At the ML-DFT-r2SCAN level, NiSi deposited on ZnTe(001) shows an interfacial energy of 1.44 J m⁻².
According to ML-DFT-r2SCAN, YGe on CdS(000-1) has an interfacial energy of -1.81 J m⁻².
At the ML-DFT-r2SCAN level, MoIr3 deposited on InP(110) shows an interfacial energy of 1.11 J m⁻².
At the ML-DFT-r2SCAN level, CoAl deposited on Ga2AsP(001) shows an interfacial energy of 1.37 J m⁻².
At the ML-DFT-r2SCAN level, VP deposited on InAs(110) shows an interfacial energy of 1.48 J m⁻².
At the ML-DFT-r2SCAN level, YB12 deposited on InGaP2(001) shows an interfacial energy of 1.27 J m⁻².
At the ML-DFT-r2SCAN level, GdB6 on AlAs(110) shows an interfacial energy of 1.18 J m⁻².
At the ML-DFT-r2SCAN level, Nb4N5 deposited on GaSb(001) shows an interfacial energy of 1.48 J m⁻².
According to ML-DFT-r2SCAN, Ni on Si(110), with segregated Al has an interfacial energy of -1.24 J m⁻².
According to ML-DFT-r2SCAN, V2AlC on AlSb(001) has an interfacial energy of 1.28 J m⁻².
According to ML-DFT-r2SCAN, Zr5Si3 deposited on Ge(110) has an interfacial energy of 0.36 J m⁻².
According to ML-DFT-r2SCAN, Ti2In5 on Si(111) has an interfacial energy of 0.84 J m⁻².
According to ML-DFT-r2SCAN, ScRh deposited on GaN(10-10) has an interfacial energy of 0.38 J m⁻².
According to ML-DFT-r2SCAN, PtBi2 deposited on 4H-SiC(000-1) has an interfacial energy of 1.22 J m⁻².
At the ML-DFT-r2SCAN level, RuO2 deposited on ZnTe(001) shows an interfacial energy of -0.50 J m⁻².
According to ML-DFT-r2SCAN, HfW2 deposited on BP(110) has an interfacial energy of 1.06 J m⁻².
At the ML-DFT-r2SCAN level, Sc3RuC4 deposited on AlGaAs2(001) shows an interfacial energy of -0.23 J m⁻².
According to ML-DFT-r2SCAN, CuSe2 deposited on Si(111), with segregated La has an interfacial energy of -0.62 J m⁻².
According to ML-DFT-r2SCAN, Sc5Si3 deposited on Si(001), with segregated Te has an interfacial energy of 0.67 J m⁻².
According to ML-DFT-r2SCAN, BaSi6 on 4H-SiC(0001) has an interfacial energy of 1.25 J m⁻².
According to ML-DFT-r2SCAN, ScIr2 deposited on Si(001), with segregated H has an interfacial energy of -0.28 J m⁻².
According to ML-DFT-r2SCAN, ErSb deposited on Cd2SeTe(110) has an interfacial energy of -0.51 J m⁻².
At the ML-DFT-r2SCAN level, TaNi2 on ZnS(001) shows an interfacial energy of 1.13 J m⁻².
At the ML-DFT-r2SCAN level, BaSi on AlN(000-1) shows an interfacial energy of 1.68 J m⁻².